Estimates, from a fitted model

Here, Ge5O12Tl4 has an ML-estimated band gap of 3.1 eV.
Specification: ML-estimated energy gap of InSr2Te5Y, 1.5 eV
Summary
RbZn(LaO2)3
ML-estimated band gap: 4.91 electron volts
We study LaNiP2, whose ML-estimated nanoindentation hardness is 4.22 gigapascals.
Properties of Zn0.402Hg0.6Te0.97Sb0.028
ML-estimated refractive index: 3.36
Recall: the ML-estimated Debye temperature of AlAu4Eu is 170 K.
Regarding AgK3Te5, its ML-estimated bandgap is 0.28 eV.
The ML-estimated heat of formation of ErFO is -4.21 eV/atom (room temperature).
Here we consider Pd3S8Sb2, which has an ML-estimated highest phonon frequency of 400 cm^-1.
ML-estimated band gap energy [Bi2Eu0.4Tb0.6O4Br (P4/mmm)] = 2.0 eV
The ML-estimated forbidden gap characteristic of V1.94Lu0.06O5 is 1.95 electronvolts.
The room-temperature ML-estimated refractive index in Br8K5La is 1.7.